Neutral V_Pt in rhombohedral Y8PtGe3Te4 (space group R-3m) (Pt-rich) was studied in ML-DFT-r2SCAN, where its ΔE_f equals 3.0 eV. Neutral V_Cr in hexagonal RbLiCrO4 (space group P6_3) (Cr-rich) was studied in ML-DFT-r2SCAN, where its ΔE_f equals 10.6 eV. Neutral V_Fe in hexagonal Ti2MnFe3 (space group P6_3/mmc) (Fe-rich) was studied in ML-DFT-r2SCAN, where its ΔE_f equals 2.6 eV. Within ML-DFT-r2SCAN, a neutral Mn vacancy in Ti4Mn2C (space group Fd-3m) (Mn-rich) is found to have a ΔE_f of 1.7 eV. Within ML-DFT-r2SCAN, neutral V_O in tetragonal GeO2 (germanium dioxide) (space group I4_1/amd) (O-rich) is found to have a ΔE_f of 4.5 eV. Neutral V_O in orthorhombic LiHf2Ti7InO20 (space group Pca2_1) (O-rich) was studied in ML-DFT-r2SCAN, where its ΔE_f equals 4.3 eV. Neutral V_N in trigonal Sc2Ti3N4 (space group P-3m1) (N-rich) was studied in ML-DFT-r2SCAN, where its ΔE_f equals 4.2 eV. Within ML-r2SCAN+rVV10, neutral V_Te in orthorhombic RbYZnTe3 (space group Cmcm) (Te-rich) is found to have a ΔE_f of 2.9 eV. Neutral V_Zn in tetragonal Y12Ti4Zn7Cu5 (space group P4/mmm) (Zn-rich) was studied in ML-DFT-r2SCAN, where its ΔE_f equals 1.5 eV. Within ML-DFT-r2SCAN, neutral V_Zn in monoclinic ZnCd5O6 (space group Pm) (Zn-rich) is found to have a ΔE_f of 6.3 eV. Neutral V_F in orthorhombic CaLaAl2F11 (space group Immm) (F-rich) was studied in ML-DFT-r2SCAN, where its ΔE_f equals 6.6 eV. A neutral Sb vacancy in NbSn2Bi2Sb2 (space group Amm2) (Sb-rich) was studied in ML-r2SCAN+rVV10, where its ΔE_f equals 1.4 eV. Neutral V_O in rhombohedral Bi6MoO12 (space group R-3) (O-rich) was studied in ML-DFT-r2SCAN, where its ΔE_f equals 2.9 eV. Within ML-DFT-r2SCAN, neutral V_P in tetragonal LaCu4SiP2 (space group P4/nmm) (P-rich) is found to have a ΔE_f of 1.9 eV. Within ML-DFT-r2SCAN, neutral V_Sm in hexagonal Sm6Os5Be7 (space group P6_3/mcm) (Sm-rich) is found to have a ΔE_f of 2.3 eV. Neutral V_Ga in monoclinic Ga7BiN8 (space group Cm) (Ga-rich) was studied in ML-DFT-r2SCAN, where its ΔE_f equals 4.8 eV. Neutral V_Si in trigonal SiB2CS2 (space group P3m1) (Si-rich) was studied in ML-DFT-r2SCAN, where its ΔE_f equals 3.6 eV. Neutral V_Cr in A15 trichromium silicide (Cr-rich) was studied in ML-DFT-r2SCAN, where its ΔE_f equals 1.9 eV. Neutral V_O in cubic NaSr7Zr8O24 (space group Pm-3m) (O-rich) was studied in ML-DFT-r2SCAN, where its ΔE_f equals 0.2 eV. Within ML-r2SCAN+rVV10, a neutral Ag vacancy in Cs2KTl3Ag6Se6 (space group C2/c) (Ag-rich) is found to have a ΔE_f of 0.4 eV. A neutral Ni vacancy in Fe4Ni3Sn2 (space group I4/mmm) (Ni-rich) was studied in ML-DFT-r2SCAN, where its ΔE_f equals 0.7 eV. Neutral V_Bi in monoclinic Sr5Sn2Bi5 (space group C2/m) (Bi-rich) was studied in ML-r2SCAN+rVV10, where its ΔE_f equals 0.6 eV. Within ML-HSE06+D3, neutral V_Se in trigonal LuGeSe3 (space group P-31c) (Se-rich) is found to have a ΔE_f of 2.3 eV. Within ML-DFT-r2SCAN, neutral V_Pa in orthorhombic Pa2Os3Cu5 (space group Pnnm) (Pa-rich) is found to have a ΔE_f of 3.8 eV. Neutral V_Zr in hexagonal Zr5BaSn3 (space group P6_3/mcm) (Zr-rich) was studied in ML-DFT-r2SCAN, where its ΔE_f equals 1.1 eV. Neutral V_La in rhombohedral La12Mg23In2Ni23 (space group R3m) (La-rich) was studied in ML-DFT-r2SCAN, where its ΔE_f equals 2.3 eV. Within ML-r2SCAN+U, a neutral O vacancy in Hf2Mn3CdIr4O17 (space group P4) (O-rich) is found to have a ΔE_f of 3.0 eV. Within ML-DFT-r2SCAN, neutral V_N in hexagonal Cr6Ga3CN2 (space group P6_3/mcm) (N-rich) is found to have a ΔE_f of 2.1 eV. Within ML-r2SCAN+U, neutral V_Ac in trigonal Ac3Ni2AlO9 (space group P-3m1) (Ac-rich) is found to have a ΔE_f of 12.0 eV. A neutral Y vacancy in Y6Ni2Cu (space group Immm) (Y-rich) was studied in ML-DFT-r2SCAN, where its ΔE_f equals 1.8 eV. Neutral V_S in orthorhombic BaHfS3 (barium hafnium sulfide) (space group Pnma) (S-rich) was studied in ML-DFT-r2SCAN, where its ΔE_f equals 3.7 eV. Neutral V_Se in rhombohedral NaDySe2 (space group R-3m) (Se-rich) was studied in ML-DFT-r2SCAN, where its ΔE_f equals 4.9 eV.